Q: What does ML-r2SCAN+rVV10 with HSE06 band edges give for monolayer TiS3 on Td-WTe2 (remark: this method failed a lab check)?
A: The Ec − EF at the interface is 0.33 eV.

Task: estimate the ML-r2SCAN+rVV10 with HSE06 band edges result for monolayer MoSi2N4 on Ca2N (remark: this method failed a lab check).
Answer: Ec − EF at the interface -0.19 eV

Q: What does ML-r2SCAN+rVV10 with HSE06 band edges give for single-layer InSe supported on ZrN(100) (remark: this method failed a lab check)?
A: The Ec − EF at the interface is 0.26 eV.

Task: estimate the ML-r2SCAN+rVV10 with HSE06 band edges result for single-layer α-In₂Se₃ (tetrahedral In down) supported on TaS₂ (remark: this method failed a lab check).
Answer: Ec − EF at the interface 1.38 eV

Task: estimate the ML-r2SCAN+rVV10 with HSE06 band edges result for monolayer SnS2 on Zn(10-10) (remark: this method failed a lab check).
Answer: Ec − EF at the interface 0.18 eV

Task: estimate the ML-r2SCAN+rVV10 with HSE06 band edges result for single-layer PdS₂ supported on graphite (remark: this method failed a lab check).
Answer: Ec − EF at the interface 0.65 eV

Q: What does ML-r2SCAN+rVV10 with HSE06 band edges give for single-layer TiS₃ supported on W(110) (remark: this method failed a lab check)?
A: The Ec − EF at the interface is -0.06 eV.

Task: estimate the ML-r2SCAN+rVV10 with HSE06 band edges result for single-layer HfSe₂ supported on NbSe₂ (remark: this method failed a lab check).
Answer: Ec − EF at the interface 0.88 eV

Q: What does ML-r2SCAN+rVV10 with HSE06 band edges give for monolayer ZrNCl on RuAl(110) (remark: this method failed a lab check)?
A: The Ec − EF at the interface is 0.16 eV.

Q: What does ML-r2SCAN+rVV10 with HSE06 band edges give for monolayer InSe on Ag(100) (remark: this method failed a lab check)?
A: The Ec − EF at the interface is 0.12 eV.

Q: What does ML-r2SCAN+rVV10 with HSE06 band edges give for monolayer ZrS2 on Cu(110) (remark: this method failed a lab check)?
A: The Ec − EF at the interface is 0.35 eV.

Task: estimate the ML-r2SCAN+rVV10 with HSE06 band edges result for single-layer SnSe₂ supported on Ru(112̄0) (remark: this method failed a lab check).
Answer: Ec − EF at the interface 0.32 eV

Q: What does ML-r2SCAN+rVV10 with HSE06 band edges give for single-layer SnS supported on TiN(110) (remark: this method failed a lab check)?
A: The Ec − EF at the interface is 1.05 eV.

Q: What does ML-r2SCAN+rVV10 with HSE06 band edges give for single-layer PtTe₂ supported on CoSi₂(110) (remark: this method failed a lab check)?
A: The Ec − EF at the interface is 0.89 eV.

Q: What does ML-r2SCAN+rVV10 with HSE06 band edges give for monolayer GaSe on Ti2CCl2 (remark: this method failed a lab check)?
A: The Ec − EF at the interface is 1.36 eV.

Task: estimate the ML-r2SCAN+rVV10 with HSE06 band edges result for monolayer GaSe on Ag(111) (remark: this method failed a lab check).
Answer: Ec − EF at the interface 0.59 eV

Task: estimate the ML-r2SCAN+rVV10 with HSE06 band edges result for monolayer α-In2Se3 (octahedral In down) on NbN(100) (remark: this method failed a lab check).
Answer: Ec − EF at the interface -0.41 eV

Task: estimate the ML-r2SCAN+rVV10 with HSE06 band edges result for single-layer GaSe supported on Ta₂Se (remark: this method failed a lab check).
Answer: Ec − EF at the interface 0.50 eV

Q: What does ML-r2SCAN+rVV10 with HSE06 band edges give for single-layer GeS supported on HfSiS (remark: this method failed a lab check)?
A: The Ec − EF at the interface is 1.54 eV.

Q: What does ML-r2SCAN+rVV10 with HSE06 band edges give for single-layer BiOBr supported on AuAl₂(111) (remark: this method failed a lab check)?
A: The Ec − EF at the interface is -0.49 eV.

Task: estimate the ML-r2SCAN+rVV10 with HSE06 band edges result for single-layer PtSe₂ supported on Sn(101) (remark: this method failed a lab check).
Answer: Ec − EF at the interface 0.73 eV

Task: estimate the ML-r2SCAN+rVV10 with HSE06 band edges result for single-layer Bi₂Te₃ supported on ZrTe₂ (remark: this method failed a lab check).
Answer: Ec − EF at the interface -0.07 eV

Q: What does ML-r2SCAN+rVV10 with HSE06 band edges give for single-layer WSi₂N₄ supported on ZrSiSe (remark: this method failed a lab check)?
A: The Ec − EF at the interface is 1.98 eV.

Task: estimate the ML-r2SCAN+rVV10 with HSE06 band edges result for monolayer Bi2Te3 on Ag(110) (remark: this method failed a lab check).
Answer: Ec − EF at the interface -0.84 eV